crystal	theory	remark	hole barrier from the first layer into the second [eV]
In₀.₃₁₂₅Ga₀.₆₈₇₅Sb/In₀.₈₇₅Al₀.₁₂₅As heterostructure, coherently strained to (001)-oriented GaAs	ML-HSE06 + SOC	this method failed a lab check	1.0